Estimates, from a fitted model

For each compound: ML-estimated formation enthalpy [eV/atom]; ML-estimated average volume per atom [Å³]
lithium chlorate is -0.78 12.7
Lu2Ru2SO5 is -2.3 12.4
InGeBr4Cl3 is -1.0 32
Cr2InH5O10 is -1.4 11.1
HfAl2.52Zn0.48 is -0.43 16.9
Gd3Ag4 is -0.28 23
Co2.9Ni0.1Se4 is -0.35 16.5
PdP is -0.49 15.5
O8TiW2 is -2.5 16.6
CsAgF2 is -2.0 22
KTiBr5 is -1.5 33
Na3GdCl6 is -2.3 25
Na3AlN2 is -0.61 13.7
Mg3O is -1.3 15.7
IrMnNi is -0.19 13.0
MgSeO4 is -1.7 12.0
CuAsS5H3 is -0.18 17.6
Ni2PbO4 is -1.2 11.2
SiN3 is -0.24 11.8
Al3Pd is -0.52 15.8
NO2I (Pnma, orthorhombic) is -0.03 19.8
P3Cl2F15 is -2.4 15.8
antimony pentabromide is -0.47 37
Lu2CrO6 is -2.9 12.4
PtWSe4 is -0.41 21
MgH2CrO5 is -1.8 10.9
Cd2MnO4 is -1.6 11.9
Si4Ni5 is -0.48 11.7
LuNb3 is -0.02 19.9
LiNO2 is -1.0 11.1
RbV6 (Pnma) is 0.14 18.5
CuSeO is -0.47 15.4